These calculated values have been blurred a little, so none is exact

monoclinic HfO2 (P21/c), Ca on Hf's site next to interstitial Cu
functional: approximate HSE
(2+/+) level relative to the valence band maximum: 0.13 eV

4H-CSi, F-O pair (F$_\text{C}$–O$_\text{i}$)
functional: approximate HSE
complex binding energy for (F$_\text{C}$–O$_\text{i}$)$^{•}$ formed from F$_\text{C}^{•}$ + O$_\text{i}^{×}$ (positive if bound): 5.62 eV

α-Al2O3 (R-3c), Mg on Al's site next to a vacancy of O
functional: approximate HSE
(+/0) level relative to the valence band maximum: 3.94 eV

alpha-GaN, Be-Fe pair (Be$_\text{Ga}$–Fe$_\text{Ga}$)
functional: approximate HSE
complex binding energy for (Be$_\text{Ga}$–Fe$_\text{Ga}$)$^{×}$ formed from Be$_\text{Ga}^{×}$ + Fe$_\text{Ga}^{×}$ (positive if bound): 0.57 eV

baddeleyite (O$_2$Zr), Ge-Sc pair (Ge$_\text{Zr}$–Sc$_\text{Zr}$)
functional: approximate HSE
(0/-) level relative to the valence band maximum: 0.75 eV